Estimated by a model fitted to DFT

With ML-r²SCAN+rVV10, we obtain for a monoclinic Ni3Sn4(100)/cubic Pd3Sn(100) stack an ideal work of separation of 3.27 J/m².